Output of a DFT surrogate for known or invented materials.

| Formula | Symmetry | System | Method | Remark | Result |
|---|---|---|---|---|---|
| LuSc3Al8 | R3m | - | ML-DFT (r2SCAN) | - | elastic anisotropy (universal index) 0.032 |
| Ba6Sr8Ni | R-3 | - | ML-DFT (r2SCAN) | - | elastic constant C12 6 GPa |
| Ba5GeP2 | I4/mcm | - | ML-r2SCAN+rVV10 | - | Fermi velocity vF (rms) 2.34 ×10⁵ m/s |
| CaS | Pnma | N-for-S substitution, in the growth that favours it most | ML-r2SCAN+rVV10 with HSE06 band edges | further charges may be stable | defect formation energy ΔHD,q (q = +1, EF = EV) 1.28 eV |